Estimated by a model fitted to DFT

{"compound": "NiS(02-21) (R3m) with an In(110) (I4/mmm) overlayer", "method": "surrogate r2SCAN+rVV10", "work of separation [J/m^2]": 1.2}
{"compound": "Ta3Al2C(100) (P4_132) with a NbN(100) (Fm-3m) overlayer", "method": "surrogate r2SCAN+rVV10", "work of separation [J/m^2]": 3.8}
{"compound": "BAs(111)B (F-43m) with a SrF2(111) (Fm-3m) overlayer", "method": "surrogate r2SCAN+rVV10", "work of separation [J/m^2]": 0.3}
{"compound": "P-62m Pd2Ge(10-10) on Pna21 BeSiN2(010)", "method": "surrogate r2SCAN+rVV10", "remark": "this method failed a lab check: work of separation", "work of separation [J/m^2]": 1.8}
{"compound": "Be(10-10) (P6_3/mmc) with a FeCo(110) (Pm-3m) overlayer", "method": "surrogate r2SCAN+rVV10", "work of separation [J/m^2]": 4.3}
{"compound": "Nb(110) on top of CoSi2(111) (fluorite type)", "method": "surrogate r2SCAN+rVV10", "remark": "this method has passed no lab check, and failed one on pairs that react", "work of separation [J/m^2]": 4.1}
{"compound": "BaZnOS(011) (Cmcm) with an YCo5(10-10) (P6/mmm) overlayer", "method": "surrogate r2SCAN+rVV10", "remark": "this method failed a lab check: work of separation", "work of separation [J/m^2]": 1.6}
{"compound": "LiOH(001) (P4/nmm) with a Li(110) (Im-3m) overlayer", "method": "surrogate r2SCAN+rVV10", "remark": "this method failed a lab check: work of separation", "work of separation [J/m^2]": 0.4}
{"compound": "YSi2(001) (I4_1/amd) with a Ta2GaC(0001) (P6_3/mmc) overlayer", "method": "surrogate r2SCAN+rVV10", "work of separation [J/m^2]": 4.3}
{"compound": "ScS(100) (Fm-3m) with an YbHg(110) (Pm-3m) overlayer", "method": "surrogate r2SCAN+rVV10", "work of separation [J/m^2]": 1.2}
{"compound": "TiC(100) (Fm-3m) with a LuIr2(111) (Fd-3m) overlayer", "method": "surrogate r2SCAN+rVV10", "work of separation [J/m^2]": 3}
{"compound": "BaF2(110) (Fm-3m) with an Y5Ge3(10-10) (P6_3/mcm) overlayer", "method": "surrogate r2SCAN+rVV10", "remark": "this method failed a lab check: work of separation", "work of separation [J/m^2]": 1.1}
{"compound": "HfO2(11-1) (P2_1/c) with a Pt2Ge(10-11) (P-62m) overlayer", "method": "surrogate r2SCAN+rVV10", "remark": "this method failed a lab check: work of separation", "work of separation [J/m^2]": 1.3}
{"compound": "NaBr(100) (Fm-3m) with a LiO(10-12) (P6_3/mmc) overlayer", "method": "surrogate r2SCAN+rVV10", "work of separation [J/m^2]": 0.6}
{"compound": "Pt(111) (Fm-3m) with a CaAg(111) (Cmcm) overlayer", "method": "surrogate r2SCAN+rVV10", "work of separation [J/m^2]": 3.3}
{"compound": "Pt(111) on top of N-terminated Ta2N(11−21) (ε-Fe2N type)", "method": "surrogate r2SCAN+rVV10", "remark": "this method has passed no lab check, and failed one on pairs that react", "work of separation [J/m^2]": 3.1}
{"compound": "Cu(111) on top of LiCl(110) (rock salt type)", "method": "surrogate r2SCAN+rVV10", "remark": "this method failed a lab check: a work of adhesion's change between two substrates", "work of separation [J/m^2]": 0.5}
{"compound": "Cu3Au(111) on top of Ti-terminated Ti2SC(0001) (211 MAX type)", "method": "surrogate r2SCAN+rVV10", "remark": "this method has passed no lab check, and failed one on pairs that react", "work of separation [J/m^2]": 3.9}
{"compound": "ThNi2(10-10) (P6/mmm) with a Sn(110) (I4_1/amd) overlayer", "method": "surrogate r2SCAN+rVV10", "work of separation [J/m^2]": 3.6}
{"compound": "Cr2AlC(0001) (P6_3/mmc) with a MoP(10-11) (P-6m2) overlayer", "method": "surrogate r2SCAN+rVV10", "work of separation [J/m^2]": 4.8}
{"compound": "LaRh2(111) (Fd-3m) with a Pt(111) (Fm-3m) overlayer", "method": "surrogate r2SCAN+rVV10", "work of separation [J/m^2]": 3.8}
{"compound": "CuGaS2(101) (I-42d) with a ThTe(110) (Pm-3m) overlayer", "method": "surrogate r2SCAN+rVV10", "remark": "this method failed a lab check: work of separation", "work of separation [J/m^2]": 1.5}
{"compound": "Fd-3m YRh2(110) on Pnma Ir2Si(010)", "method": "surrogate r2SCAN+rVV10", "work of separation [J/m^2]": 4.4}
{"compound": "TaNi2(110) (I4/mmm) with an AuSn(10-11) (P6_3/mmc) overlayer", "method": "surrogate r2SCAN+rVV10", "work of separation [J/m^2]": 2.8}
{"compound": "Lu2Ti2O7(110) (Fd-3m) with a Mo3Al2C(110) (P4_132) overlayer", "method": "surrogate r2SCAN+rVV10", "remark": "this method failed a lab check: work of separation", "work of separation [J/m^2]": 1.6}
{"compound": "Ta(100) (Im-3m) with a Hf2Ge(101) (I4/mcm) overlayer", "method": "surrogate r2SCAN+rVV10", "work of separation [J/m^2]": 4}
{"compound": "Ca5P3O12F(11-20) (P6_3/m) with a Na(110) (Im-3m) overlayer", "method": "surrogate r2SCAN+rVV10", "remark": "this method failed a lab check: work of separation", "work of separation [J/m^2]": 0.7}
{"compound": "Cu2ZnSiS4(010) (Pmn2_1) with a GeTe(111) (Fm-3m) overlayer", "method": "surrogate r2SCAN+rVV10", "work of separation [J/m^2]": 0.4}
{"compound": "AlP(100) (F-43m) with a CaTiO3(010) (Pnma) overlayer", "method": "surrogate r2SCAN+rVV10", "work of separation [J/m^2]": 1.9}
{"compound": "Al(111) on top of Mo2C(101) (ζ-Fe2N type)", "method": "surrogate r2SCAN+rVV10", "remark": "this method has passed no lab check, and failed one on pairs that react", "work of separation [J/m^2]": 3.4}
{"compound": "VB(010) (Cmcm) with a CoPt(001) (P4/mmm) overlayer", "method": "surrogate r2SCAN+rVV10", "work of separation [J/m^2]": 5.8}
{"compound": "GaP(110) (F-43m) with a LaTaO4(100) (P2_1/c) overlayer", "method": "surrogate r2SCAN+rVV10", "work of separation [J/m^2]": 0.9}